These calculated values have been blurred a little, so none is exact

{"formula": "monoclinic HfO2", "case": "N on O's site next to Si on Hf's site", "xc": "approximate HSE06", "fixed-charge binding energy for N_O(+2) + Si_Hf(0) → N_O–Si_Hf(+2) [eV]": 1.4}
{"formula": "diamond cubic Si", "case": "interstitial N atom paired with one As atom in place of a host Si atom at nearest-neighbour distance", "xc": "approximate HSE06", "reaction energy gain for As_Si(+1) + N_i(-1) → As_Si–N_i(0) [eV]": 0.95}
{"formula": "wurtzite GaN", "sg": "P63mc", "case": "Al on Ga's site next to Fe on Ga's site", "xc": "approximate HSE06", "complex binding energy for total charge -1 [eV]": -0.07}
{"formula": "CuAu-I ordered InGaAs2", "sg": "P-4m2", "case": "Sn_In-V_In complex, an ordered alloy", "xc": "approximate HSE06", "remark": "Sn_In–v_In can rearrange into a lower defect; v_In can rearrange into a lower defect", "neutral-state association energy [eV]": 0.88}